- arsenic(0001)/ML zirconium nitride chloride junction: ML-r2SCAN+rVV10 unrelaxed work of separation 0.22 J/m²
- monolayer HfSe2 on Re(0001): ML-r2SCAN+rVV10 unrelaxed work of separation 1.24 J/m²
- monolayer TiS3 on V(110): ML-r2SCAN+rVV10 unrelaxed work of separation 6.46 J/m²
- vanadium ditelluride/ML platinum ditelluride junction: ML-r2SCAN+rVV10 unrelaxed work of separation 0.30 J/m²
- monolayer SnS on TiSe2: ML-r2SCAN+rVV10 unrelaxed work of separation 0.35 J/m²
- zinc(0001)/ML WSSe (Se side down) junction: ML-r2SCAN+rVV10 unrelaxed work of separation 0.43 J/m²
- scandium(0001)/ML zirconium trisulfide junction: ML-r2SCAN+rVV10 unrelaxed work of separation 6.32 J/m²
- silver(111)/ML zirconium trisulfide junction: ML-r2SCAN+rVV10 unrelaxed work of separation 0.69 J/m²
- arsenic(0001)/ML MoSSe (S side down) junction: ML-r2SCAN+rVV10 unrelaxed work of separation 0.28 J/m²
- arsenic(01-12)/ML MoSi2N4 junction: ML-r2SCAN+rVV10 unrelaxed work of separation 0.32 J/m²
- ruthenium(11-20)/ML indium monoselenide junction: ML-r2SCAN+rVV10 unrelaxed work of separation 4.27 J/m²
- molybdenum disilicide (110)/ML tin diselenide junction: ML-r2SCAN+rVV10 unrelaxed work of separation 2.28 J/m²
- purple plague (111)/ML gallium(II) sulfide junction: ML-r2SCAN+rVV10 unrelaxed work of separation 0.32 J/m²
- monolayer MoSi2N4 on TiS2: ML-r2SCAN+rVV10 unrelaxed work of separation 0.29 J/m²
- gold(110)/ML tin diselenide junction: ML-r2SCAN+rVV10 unrelaxed work of separation 0.99 J/m²
- palladium ditelluride/ML germanium selenide junction: ML-r2SCAN+rVV10 unrelaxed work of separation 0.39 J/m²